Machine-learning estimates, not calculations

| formula | functional | remark | work of separation [J/m²] |
|---|---|---|---|
| P6/mmm TaB2(10-12) on Cmcm ScSi(010) | ML-predicted r2SCAN+rVV10 | - | 2.64 |
| NbIr(110) (P4/mmm) with a V<sub>3</sub>Si(110) (Pm-3n) overlayer | ML-predicted r2SCAN+rVV10 | - | 5.11 |
| I4/mmm Mn2Au(110) on P63/mmc Cr2AlC(0001) | ML-predicted r2SCAN+rVV10 | - | 4.29 |
| Ag<sub>2</sub>F(01-11) (P-3m1) with a Mo<sub>3</sub>B<sub>2</sub>(100) (P4/mbm) overlayer | ML-predicted r2SCAN+rVV10 | - | 2.6 |
| Pm-3m ScF3(100) on Pm-3m SrTiO3(100) | ML-predicted r2SCAN+rVV10 | - | 0.64 |
| P63/mmc Zr(10-10) on I4/mcm Ta2Ni(101) | ML-predicted r2SCAN+rVV10 | - | 4.6 |
| PbZrO<sub>3</sub>(001) (Pbam) with a NiB(010) (Cmcm) overlayer | ML-predicted r2SCAN+rVV10 | this method failed a lab check: work of separation | 1.71 |
| NbIr<sub>3</sub>(100) (Pm-3m) with an Al(110) (Fm-3m) overlayer | ML-predicted r2SCAN+rVV10 | - | 5.64 |
| Fm-3m Ir(111) on R-3 CaPtF6(01-12) | ML-predicted r2SCAN+rVV10 | this method failed a lab check: work of separation | 0.81 |
| R-3m NaRhO2(0001) on Fm-3m Ar(111) | ML-predicted r2SCAN+rVV10 | - | 0.2 |
| MoC(10-10) (P-6m2) with a NiGe(011) (Pnma) overlayer | ML-predicted r2SCAN+rVV10 | - | 2.69 |
| WC(10-10) (P-6m2) with an IrGe(001) (Pnma) overlayer | ML-predicted r2SCAN+rVV10 | - | 3.12 |
| Sr<sub>3</sub>Sn<sub>2</sub>O<sub>7</sub>(100) (Cmcm) with a TbMg(100) (Pm-3m) overlayer | ML-predicted r2SCAN+rVV10 | this method failed a lab check: work of separation | 1.64 |
| ScSi(001) (Cmcm) with a CrB<sub>4</sub>(100) (Pnnm) overlayer | ML-predicted r2SCAN+rVV10 | - | 3.71 |
| NiS(11-20) (R3m) with a FeB(210) (Pnma) overlayer | ML-predicted r2SCAN+rVV10 | - | 1.98 |
| Ba<sub>4</sub>Ta<sub>2</sub>O<sub>9</sub>(10-12) (P6<sub>3</sub>/m) with a TaN(100) (Fm-3m) overlayer | ML-predicted r2SCAN+rVV10 | this method failed a lab check: work of separation | 1.06 |